## SrMg5V6SnAu7 [P-1, #2]
ML-r²SCAN results
elastic stiffness C33: 130 GPa

## Ba3SrTe4 [Cmmm, #65]
ML-r²SCAN results
integrated intensity of the strongest infrared absorption band: 308 km/mol

## Pt (111) coating on C-terminated antiperovskite-structured Ti3AlC (001)
ML-r2SCAN+rVV10 results
remark: this method failed a lab check
contact angle: 0 deg

## Ca2Ir2Os2O9 [Fmmm, #69]
ML-r²SCAN results
min(E_non-FM) − E_FM: -28 meV per magnetic atom

## distrontium silicide (Sr2Si) [Pnma, #62], (101) surface, from the bulk band edges
ML-HSE06 results
electron affinity χ: 2.1 eV

## OsAs4 [P2_1/c, #14]
ML-r²SCAN results
theoretical density: 8.6 g/cm3

## YPdNiAu [Pmmm]
ML-r²SCAN results
elastic stiffness C13: 106 GPa

## GePo3O8 [Ia-3, #206]
ML-HSE06 results
total magnetic moment per atom: 0.00 μ_B/atom

## Ba2Hf3TeP2Pt9 [I-4m2]
ML-r²SCAN results
fraction of daylight transmitted by a 10-nm-thick film: 27 %

## Ac(CO3)(OH) [P2_12_12_1, #19], at 300 K
ML-r²SCAN results
median heat-carrier MFP: 15 nm

## NaSbO3 [Pnma]
ML-GW (G₀W₀@r2SCAN) results
predicted E_g^dir (with SOC): 3.8 eV

## F-43m ZnS (110) on top of Pnma GeS (100)
ML-r2SCAN+rVV10 with HSE06 band edges results
conduction band lineup (ZnS measured from GeS): 0.4 eV

## Ca6La3Ga30Pt [C222_1, #20]
ML-r²SCAN results
−ε_1/ε_2 at 633 nm: 0.2

## zirconium trisulfide (ZrS3) [P2_1/m, #11], neutral vacant sulfur site, S-rich
ML-r2SCAN+rVV10 results
ΔE_f without atomic relaxation: 1.4 eV

## C6H11ClNO2Rh [P-1]
ML-r2SCAN+rVV10 results
Poisson ratio: 0.30

## CsSr2Nb3O10 [P4/mmm]
ML-r²SCAN results
energy of formation including the spin-orbit interaction: -3.1 eV atom⁻¹